# Predictions of a model fitted to DFT for materials that may not exist (not calculations)

crystal, space group, case, functional, remark, result
hexagonal Ba3CuGa3Sn2, P-62m, -, ML-r²SCAN, -, intraband plasma frequency 2.9 eV
Al0.4375Ga0.5625As/GaAs0.375P0.625 on AlAs0.875P0.125(001), -, -, ML-HSE06+SOC, this method failed a lab check, conduction band discontinuity ΔE_c (positive if higher in GaAs0.375P0.625) -0.1 eV
monoclinic S5Sn, C2/m, "(100)-oriented surface, from the bulk band edges", ML-r2SCAN+rVV10, -, valence band maximum below the vacuum level 6.4 eV
ScAs/β-Ga2O3(010) metal-semiconductor junction, -, -, ML-r2SCAN with HSE06 band edges, this method failed a lab check, electron injection barrier 0.2 eV
non-crystalline B0.46N0.38Sr0.16, -, -, ML-r²SCAN, a learned potential made the glass, density ρ 3.1 g/cm³
In solute in Cu at 450 K, -, -, ML-r²SCAN, -, grain boundary segregation free energy -0.6 eV
Ti3Pt/β-Ga2O3(001) metal-semiconductor junction, -, -, ML-r²SCAN, -, interfacial energy -3.1 J/m^2
I-42d CdGeAs2(100) deposited on I-42d CuAlSe2(110), -, -, ML-r2SCAN+rVV10, this method failed a lab check, work of separation W_sep 0.6 J/m^2
CaAgGeSi, C2/m, -, ML-PBEsol, -, shear modulus 37 GPa
orthorhombic GdN4NbSi, Ama2, -, ML-r²SCAN, -, K_0 170 GPa
Ti2In5/AlN(000-1) metal-semiconductor junction, -, -, ML-r²SCAN, -, interfacial energy 1.8 J/m^2
C8H6FI3O, P-1, -, ML-r2SCAN+rVV10, -, hole effective mass m_p* 4 m0